Estimates from a network trained on simulations for known or invented materials.

Task: estimate the ML-r²SCAN+rVV10 result for a film of Fm-3m Al (100) on Pm-3m SrTiO3 (110).
Answer: interface dipole potential step ΔV 0.43 eV

Task: estimate the ML-r2SCAN result for Ti3Pd2Sn3 (Imm2).
Answer: mean imaginary part of the interband dielectric function from 800 to 2500 nm 34.5

Q: What does ML-r2SCAN give for GdInO2 (P-1)?
A: The rms Fermi velocity ⟨v_F²⟩^(1/2) is 6.39 ×10⁵ m/s.

Task: estimate the ML-r2SCAN result for Hf4C2PbSe (P-6m2).
Answer: ħω_p (intraband, unscreened) 4.20 eV

Task: estimate the ML-r2SCAN result for Sc5GaSb3 (P6_3/mcm).
Answer: ε_2^inter(2 eV) 15.0

Task: estimate the ML-r2SCAN result for Ta2Be3Al (P6_3/mmc).
Answer: C11 356 GPa

Task: estimate the ML-r2SCAN result for BaNa2Re6Ge2 (Cm).
Answer: density of states at the Fermi energy 0.335 per eV per atom

Task: estimate the ML-r2SCAN result for Ba2HfSn3 (Fmmm).
Answer: DOS at the Fermi level (SOC included) 0.486 per eV per atom

Q: What does ML-r2SCAN give for Fe15Ag6Ru3Pt2 (Pmm2) (remark: probably metallic, and in good metals electrons carry most of the heat)?
A: The glass limit of κ_lat is 0.89 W/(m·K).

Q: What does ML-r2SCAN give for BaSn2Bi (P4/mmm)?
A: The reflectivity at the bottom of the spectral dip is 65.9 %.

Task: estimate the ML-r2SCAN result for RaZr(PO4)2 (P-3).
Answer: electron effective mass along [001] 6.1 m_e

Task: estimate the ML-r2SCAN result for ScNiZr3 (P2_1/m).
Answer: rms Fermi velocity ⟨v_F²⟩^(1/2) 2.14 ×10⁵ m/s

Q: What does ML-r²SCAN + SOC give for shortite Na2Ca2(CO3)3?
A: The spin splitting of the valence band is 0.01 meV.

Task: estimate the ML-r2SCAN result for Ta4Ru5Zn (P4/mmm).
Answer: minimum unscreened ħω_p over polarizations 1.43 eV

Task: estimate the ML-r2SCAN result for YAsS4 (P2_1/c).
Answer: r2SCAN gap without SOC 1.94 eV

Task: estimate the ML-r2SCAN result for CuAg2Ge2 (C2/c).
Answer: rms Fermi velocity ⟨v_F²⟩^(1/2) 7.87 ×10⁵ m/s

Task: estimate the ML-r2SCAN result for Rh4Pt3Ga2 (C2/m).
Answer: Drude plasma energy (maximum over directions) 3.89 eV

Task: estimate the ML-r2SCAN result for Fe2ErGa (P4/mmm).
Answer: mean imaginary part of the interband dielectric function from 800 to 2500 nm 35.4

Q: What does ML-r2SCAN give for Cu3La8Ag2 (Cmmm)?
A: The L* value is 83.0.

Task: estimate the ML-r²SCAN shifted to the HSE06 gap result for PdHfF6 (Fm-3m).
Answer: estimated absorption onset relative to the band gap 0.035 eV

Q: What does ML-r²SCAN+rVV10 give for Rb4EuTlCdBr10 (R3m)?
A: The Drude plasma energy (maximum over directions) is 0.59 eV.

Q: What does ML-r2SCAN give for a neutral Zn vacancy in Na3ZnSi10Pd18 (P-4m2) (Zn-rich)?
A: The total moment difference (final − initial) is 0.00 μB.

Task: estimate the ML-r2SCAN result for a neutral O vacancy in CaCu2O3 (Cmmm) (O-rich).
Answer: formation energy before relaxation 3.26 eV

Q: What does ML-r2SCAN give for TiRe2O6 (C2/c)?
A: The R at λ = 450 nm is 26.6 %.

Q: What does ML-r²SCAN + SOC give for CsTlGeF4 (I4mm)?
A: The conduction-band spin-splitting coefficient α is 0.2717 eV Å.

Task: estimate the ML-r²SCAN+U shifted to the HSE06 gap result for Sr2ZrSnO6 (R3).
Answer: real part of the refractive index for E ∥ c at 589 nm 1.95

Q: What does ML-r2SCAN give for SrCu4Ca4 (I4/m)?
A: The absorption cross section per unit volume of a small sphere in water from 700 to 1350 nm is 5.47 μm²/μm³.

Task: estimate the ML-r²SCAN+U result for Cr2SnV3(CO4)6 (P1).
Answer: estimated band gap in the presence of spin-orbit coupling 0.55 eV

Q: What does ML-r2SCAN give for Sc5Ir (Cmmm)?
A: The luminous transmittance of a 10 nm thick film is 33.0 %.

Q: What does ML-r2SCAN give for lanthanum scandate (R-3)?
A: The elastic modulus (E) is 138 GPa.

Q: What does ML-r2SCAN give for Ca2Ge2Ga (Pm-3)?
A: The wavelength of the dip in R(λ) is 526 nm.

Q: What does ML-r2SCAN give for Ag3O2(GeO3)2 (P2_1/c)?
A: The cohesive energy per atom with spin-orbit coupling (SOC) is 3.80 eV per atom.